Surrogate-model predictions for materials that may not exist

Formula	Space group	Functional	Remark	Estimated band gap [eV]
Nb2Ag2S5	P21/m	ML-r²SCAN+rVV10	-	0.00
Ca2Ge7O16	P-4b2	ML-r2SCAN	-	3.87
Fr2CsPu3Pb6F24	C2/c	ML-r²SCAN+rVV10	-	0.99
Cd3Co2Tm4	P2/m	ML-r2SCAN	4f levels left out	0.00